Estimated by a model fitted to DFT

When HoTl(100) grown on VIr₃(100) is calculated with estimated r2SCAN+rVV10, the ideal work of separation (W_sep) is 4.69 J/m^2. When BaAg₅(0001) grown on Pd₄Se(100) is calculated with estimated r2SCAN+rVV10, the ideal work of separation (W_sep) is 2.86 J/m^2. We ran estimated r2SCAN+rVV10 on CoGe₂(111) grown on Pt₂Si(112) and found that its ideal work of separation (W_sep) is 2.55 J/m^2. When CuAl₂(110) grown on CaCO₃(101̄4) is calculated with estimated r2SCAN+rVV10 (remark: this method failed a lab check: work of separation), the ideal work of separation (W_sep) is 1.02 J/m^2.